Surrogate-model predictions

surrogate r2SCAN+rVV10 predicts that hexagonal NiSb(0001) on a tetragonal Nb4O5(101) substrate has a separation work of 2.6 J/m2. surrogate r2SCAN+rVV10 predicts that Pm-3n Mo3Ga(111) on P63/mmc MoSe2(0001) (remark: this method failed a lab check: work of separation) has a separation work of 1.3 J/m2.